Estimates for ideal, clean interfaces

With ML-estimated r²SCAN+rVV10, we obtain for Nb$_3$Pt (100) with a NbAs (001) overlayer a work of separation of 4.64 J/m².
Calculations on Os (0001) with a ScB$_2$ (10$\bar{1}$1) overlayer with ML-estimated r²SCAN+rVV10 yield a work of separation of 4.26 J/m².
Calculations on TiTc (110) with a V$_8$N (100) overlayer with ML-estimated r²SCAN+rVV10 yield a work of separation of 6.12 J/m².
With ML-estimated r²SCAN+rVV10, we obtain for MoO$_3$ (100) with a TiC (100) overlayer (remark: this method failed a lab check: work of separation) a work of separation of 0.68 J/m².
Calculations on K (110) bonded to ZnF$_2$ (100) (rutile type) with ML-estimated r²SCAN+rVV10 (remark: this method has passed no lab check, and failed one on pairs that react) yield a work of separation of 0.8 J/m².
With ML-estimated r²SCAN+rVV10, we obtain for TeO$_3$ (01$\bar{1}$2) with a Ru (0001) overlayer (remark: this method failed a lab check: work of separation) a work of separation of 3.77 J/m².
With ML-estimated r²SCAN+rVV10, we obtain for P42/mnm IrO2(101) on P-3m1 Mg3Sb2(10-11) (remark: this method failed a lab check: work of separation) a work of separation of 2.4 J/m².
With ML-estimated r²SCAN+rVV10, we obtain for WS$_2$ (0001) with a NdOCl (001) overlayer a work of separation of 0.23 J/m².
With ML-estimated r²SCAN+rVV10, we obtain for FeAl$_6$ (111) with a Ni (100) overlayer a work of separation of 4.44 J/m².
With ML-estimated r²SCAN+rVV10, we obtain for LiTl (111) with a NiSi$_2$ (111) overlayer a work of separation of 1.59 J/m².
With ML-estimated r²SCAN+rVV10, we obtain for Cr$_2$AlC (10$\bar{1}$0) with a VB (010) overlayer a work of separation of 3.94 J/m².
With ML-estimated r²SCAN+rVV10, we obtain for CuAl$_2$ (101) with a ZrGe (001) overlayer a work of separation of 2.14 J/m².
Calculations on Pm-3m NdCd(100) on Pm-3m LaPb3(100) with ML-estimated r²SCAN+rVV10 yield a work of separation of 1.94 J/m².
With ML-estimated r²SCAN+rVV10, we obtain for Cu$_2$ZnSiTe$_4$ (110) with a Na (110) overlayer (remark: this method failed a lab check: work of separation) a work of separation of 0.96 J/m².
With ML-estimated r²SCAN+rVV10, we obtain for Pnnm PtGe2(010) on I-42d AgGaS2(101) (remark: this method failed a lab check: work of separation) a work of separation of 1.03 J/m².
Calculations on Ca (111) with an YZn (111) overlayer with ML-estimated r²SCAN+rVV10 yield a work of separation of 1.56 J/m².